orthorhombic CaCuSn (Imm2, no. 44) by ML-DFT (r2SCAN) => interband ε2 at 1.5 eV 14.4
monoclinic Mn4N2Nb (C2/m, no. 12) by ML-DFT (r2SCAN) => interband ε2 at 1.5 eV 26.4
monoclinic CPt3Te (P2_1/c, no. 14) by ML-DFT (r2SCAN) => interband ε2 at 1.5 eV 25.7
monoclinic Ga3In3Si (C2/m, no. 12) by ML-DFT (r2SCAN) => interband ε2 at 1.5 eV 50.9
tetragonal Ag4Fe3Mg2Zn (P-4m2, no. 115) by ML-DFT (r2SCAN) => interband ε2 at 1.5 eV 18.4
monoclinic CaMg13 (P2/m, no. 10) by ML-DFT (r2SCAN) => interband ε2 at 1.5 eV 24.9
monoclinic CoGe8Ir6Pt (Pm, no. 6) by ML-DFT (r2SCAN) => interband ε2 at 1.5 eV 16.5
orthorhombic B4CrMn (Immm, no. 71) by ML-DFT (r2SCAN) => interband ε2 at 1.5 eV 25.4